formula	space group	case	functional	remark	result
rhombohedral Y5GaSe4	R-3m	-	ML-r2SCAN+rVV10	-	shear modulus μ 44.5 GPa
monoclinic Sr6Cr5O15	C2	at 300 K	ML-r2SCAN+U	-	monoisotopic lattice thermal conductivity 1.92 W m⁻¹ K⁻¹
rhombohedral Cr4GeSe4S4(11-23) slab	R-3m	-	ML-r2SCAN	-	IP 5.38 eV
orthorhombic ZnI2(010) slab	Ibam	-	ML-r2SCAN+rVV10	-	γ_surf 0.10 J/m²
Ti4O5 (100) [I4/m]/BeS (110) [F-43m] interface	-	-	ML-r2SCAN+rVV10 with HSE06 band edges	this method failed a lab check	electron injection barrier 1.18 eV
Zn3Au/ZrO2 interface	-	-	ML-r2SCAN	a learned potential made the glass; this method failed a lab check	effective work function 3.97 eV
KAgAuBr6	C2	-	ML-r2SCAN+U+rVV10	-	effective mass of a hole (m*_h) 7.5 m_0
KY8TlIn2Se4	P4/mmm	-	ML-r2SCAN	-	electron-phonon resistivity at 300 K 52 μΩ-cm
AuIn2 (111)/monolayer HfSe2	-	-	ML-r2SCAN+rVV10	-	work of separation without relaxation 0.48 J/m²
Bi(0001) on CaSnO3(001) (orthorhombic perovskite structure)	-	-	ML-r2SCAN+rVV10	this method failed a lab check	interfacial work of separation 0.46 J/m²
Ca (100) [Fm-3m]/Ge2Sb2Te5 (0001) [P-3m1] interface	-	-	ML-r2SCAN+rVV10 with HSE06 band edges	this method failed a lab check	electron injection barrier -0.10 eV
trigonal CdBe3Se4	P-3	pair of Be_Cd and Cd_Be antisite defects, charge: 0	ML-r2SCAN	-	E_f (close antisite pair) -0.12 eV